1. AgS2 [Pa-3], Ag_S–S_Ag double antisite, charge: 0: ML-DFT-r2SCAN energy to exchange two nearby atoms 1.92 eV